Estimated by a model fitted to DFT

BiCuS2(001) on a LaCuOSe(102) substrate was studied in ML-r²SCAN+rVV10, where its ideal work of separation equals 0.66 J/m2. LuMg(100) on an Ag2BaSnSe4(001) substrate was studied in ML-r²SCAN+rVV10 (remark: this method failed a lab check: work of separation), where its ideal work of separation equals 3.19 J/m2.